Values estimated by a neural network for possibly hypothetical materials (not first-principles results).

We ran ML-HSE06 on Si on the Al site in tetragonal aluminum monotelluride (space group P4/mcc, #124) (remark: further charges may be stable) and found that its (+1/0) charge transition level above the VBM is 1.10 eV.